- ordered K0.5Na0.5CaBO3 [C2/m, monoclinic]: ML-r2SCAN shifted to the HSE06 gap estimated optical absorption onset relative to Eg 0.916 eV